We used a machine-learned model to estimate what the named method would give for every value below; these are not calculations or measurements. Some random noise has been added.

The table lists the ML-predicted r2SCAN interface segregation energy for one Mo atom in an interstitial position at the interface of LaSn3 on Si(110) (remark: an idealized interface) as -2.1 eV.
According to ML-predicted r2SCAN, the separation energy per unit area (after relaxation, impurity kept on the side that minimizes the energy) for the CuAu(101)/rhombohedral oxyfluoride-type YOF(0001) boundary decorated with F at a coverage of 1/4 ML (remark: not checked against measurements) equals 0.12 J/m2.
Note on Sb(0001) on Al2O3(100) (β-gallia structure) with Al impurities at 1.3e15 cm⁻² between them (remark: this method failed a lab check: a work of adhesion's change between two substrates): work of separation with ML-predicted r2SCAN+rVV10 is 0.4 J/m2.
In the case of N substituting for Si placed at the amorphous Ti0.8Si0.2O2-on-SiGe(001) interface (remark: an idealized interface; a learned potential made the glass), the bulk-to-interface transfer energy (dopant energy at the best interface site minus that in the semiconductor) from ML-predicted r2SCAN is -1.2 eV.
Note that the ML-predicted r2SCAN interface segregation energy (referenced to the dopant inside the semiconductor, negative if the best interface site attracts it) for the Nb_i defect at the SiGe(001) face beneath a layer of Pd (remark: an idealized interface) is -1.7 eV.
